Rough figures, taken from calculations and perturbed at random

crystal  system  theory  binding energy (positive if they attract) (Nb_Hf(+1) + v_O(+1) → Nb_Hf–v_O(+2)) [eV]
baddeleyite-type HfO₂  complex of a substitutional Nb impurity at the Hf site and an O vacancy  approximate HSE06  0.3